Machine-learning estimates for real and hypothetical materials (not simulated directly)

1. SnFeS2 (space group Pmn2_1): ML-r2SCAN stiffness coefficient c12 29 GPa
2. Sn2Cr5 (space group Ibam): ML-r2SCAN interband part of Im ε(ω) at a photon energy of 1.25 eV 24.3
3. cubic TiC(100)/rhombohedral ZnGeO3(0001) interface: ML-r²SCAN+rVV10 dipole-induced potential shift at the interface -0.03 eV
4. Ca4ZnFe3Sn8O24 (space group P2): ML-r²SCAN+U relative change in magnetic moment per unit volumetric strain, (dM/M)/(dV/V) 0.03
5. Mg5Ta3TeMoO16 (space group P222): ML-r2SCAN largest shear piezoelectric modulus d 6.8 pC/N
6. BSi2 (space group Fm-3m): ML-r2SCAN Θ_D from the first moment of the phonon DOS 800 K
7. YPO4 (space group I4_1/amd), Cl_O defect: ML-HSE06 (remark: further charges may be stable) (+/0) charge transition level below the CBM 3.25 eV
8. CeCaF6 (space group Fm-3m): ML-r²SCAN+U DOS effective mass m_d* of the conduction band 45 m_0